Neural-network predictions for real and hypothetical materials (not calculations).

ML-r²SCAN gives Mg16CoAl12 in #8 a second-order elastic constant C33 of 100 GPa.